Estimates from a network trained on simulations for materials that may not exist.

compound & space group & system & theory & remark & result \\
\hline
Ba$_{2}$LaAu$_{6}$ & P6/mmm, hexagonal & - & ML-r2SCAN & - & stiffness matrix element C$_{13}$ 40 GPa \\
Pt6ZnAg8 & R-3 & - & ML-r2SCAN & - & electronic DOS g(E$_{F}$) 0.432 per eV per atom \\
Ca$_{2}$OSe & Cmc2$_{1}$, orthorhombic & - & ML-r2SCAN & - & energy-harvesting figure of merit FOM_max 5.39 GPa \\
LaFeRh$_{2}$ & R3m, rhombohedral & - & ML-r2SCAN & - & figure of merit ρλ along the optimal transport axis 23.2 ×10⁻¹⁶ Ω m² \\
Sr$_{3}$YNi$_{2}$O$_{9}$ & P-3m1, trigonal & - & ML-r²SCAN+U & - & spin polarization at E$_{F}$ 81 % \\
Y$_{4}$Ni$_{3}$Pt & Pmm2, orthorhombic & - & ML-r2SCAN & - & ratio of absorption cross-section to particle volume for a small sphere suspended in water at wavelengths of 400 to 700 nm 18.2 μm²/μm³ \\
4H-SiC(0001) with a Zr$_{2}$Cu overlayer & - & - & ML-r²SCAN with HSE06 band edges & this method failed a lab check & p-type barrier height 2.05 eV \\
Ho$_{2}$Pt$_{2}$O$_{7}$ & Fd-3m, cubic & at a temperature of 300 K & ML-r2SCAN & - & ω at 50% κ$_{ph}$ accumulation 55.1 cm^-1 \\
Be$_{2}$NbO$_{3}$N & Cmc2$_{1}$, orthorhombic & - & ML-r2SCAN & - & maximum piezoelectric strain constant in shear 7.5 pC/N \\
Co$_{9}$Al$_{8}$Sb$_{2}$ & C2/m, monoclinic & - & ML-r2SCAN & - & energy advantage of parallel spin alignment over the best alternative arrangement -4 meV per magnetic atom \\
a-Al$_{2}$O$_{3}$-Y$_{2}$O$_{3}$-TiO$_{2}$ (molar ratio 43.5:30.4:26.1) & - & - & ML-r²SCAN+rVV10 & a learned potential made the glass & average coordination number of the cations 5.40 \\
Ba$_{3}$BeO$_{3}$(O$_{2}$) & P2$_{1}$, monoclinic & - & ML-r²SCAN shifted to the HSE06 gap & - & optical absorption edge at 1 μm⁻¹ (direct transitions only) 4.51 eV \\
CaSiO$_{3}$ & P2$_{1}$/c, monoclinic & C$_\text{O}$ & ML-r²SCAN with HSE06 band edges & further charges may be stable & (0/1-) acceptor level below the conduction band 2.80 eV \\
CeRu2Si2 & Fddd, #70 & - & ML-r2SCAN & - & minimum plasma energy ħω_p 1.67 eV \\
Sr$_{3}$MgPtO$_{6}$ & R-3c, rhombohedral & at a temperature of 300 K & ML-r2SCAN & - & tunnelling contribution as a percentage of thermal conductivity 8.7 \\
V$_{2}$TiO$_{4}$ & Fd-3m, cubic & at a temperature of 300 K & ML-r²SCAN+U & - & v$_{median}$ of heat-carrying phonons 3.67 km/s \\